Surrogate-model predictions

R-3m RbLuO2(0001) on P63mc CdBr2(0001) [4H polytype]
functional: ML-r²SCAN+rVV10
work of separation: 0.26 J/m²